{"compound": "Ti2Zn4Cu7ReSi7", "space_group": "P4/mmm, No. 123", "method": "ML-r²SCAN", "elastic tensor component C11 [GPa]": 242}
{"compound": "K2Sr4ZnAu2O9", "space_group": "P1", "method": "ML-r²SCAN shifted to the HSE06 gap", "Abbe's number": 23}
{"compound": "Zr5Fe4Ni", "space_group": "R3m", "method": "ML-r²SCAN", "unscreened Drude plasma energy [eV]": 3.0}
{"compound": "La3Rh2Zn4", "space_group": "C2/m, No. 12", "method": "ML-r²SCAN", "resistivity × MFP, worst axis [×10⁻¹⁶ Ω m²]": 22}
{"compound": "Y4Sb3S", "space_group": "R3m, No. 160", "method": "ML-r²SCAN+rVV10", "DOS at E_F [per eV per atom]": 0.26}
{"compound": "Li8OBr3Cl3", "space_group": "R-3m", "method": "ML-r²SCAN shifted to the HSE06 gap", "predicted absorption edge offset above E_g [eV]": 0.18}
{"compound": "monoclinic Cu2GeSe3(010)/orthorhombic CaTiO3(001) interface", "method": "ML-r²SCAN+rVV10", "interface dipole [eV]": 1.3}
{"compound": "Rb2Cr3Se6", "space_group": "C2/m, No. 12", "method": "ML-r²SCAN", "crystal density [g/cm³]": 4.7}
{"compound": "CoAl3", "space_group": "P4/mmm, No. 123", "method": "ML-r²SCAN", "Debye-averaged speed of sound [km s⁻¹]": 4.8}
{"compound": "NdNiRuGe2", "space_group": "P4/nmm", "method": "ML-r²SCAN", "Pugh ratio (K/G)": 1.9}
{"compound": "Al4MgO7", "space_group": "Pmn2_1, No. 31", "system": "H interstitial defect", "method": "ML-r²SCAN, against HSE06's band edges", "distance of the deepest charge transition level from the closer band edge [eV]": 1.6}
{"compound": "Sc9Mn8Cr8", "space_group": "C2/m, No. 12", "method": "ML-r²SCAN", "real dielectric function ε_1(633 nm)": 1}